{"formula": "I4/mmm Rb2HgO2(001) on P-42m AgIn5Se8(001)", "xc": "ML-r2SCAN+rVV10 with HSE06 band edges", "CBM of Rb2HgO2 relative to AgIn5Se8 [eV]": 2.7}
{"formula": "Sc3Ti2VO9", "sg": "C2/m", "xc": "ML-r2SCAN+U shifted to the HSE06 gap", "ideal solar cell efficiency for a 0.5 μm thick absorber with direct absorption only [%]": 25}
{"formula": "YTi6Sn4", "sg": "R-3m", "xc": "ML-DFT-r2SCAN", "interband imaginary permittivity ε″ at 3 eV": 13}
{"formula": "SrAuBiSn2", "sg": "I-4m2", "xc": "ML-DFT-r2SCAN", "σ_abs/V for a small spherical nanoparticle in water at λ = 700–1350 nm [μm²/μm³]": 4.7}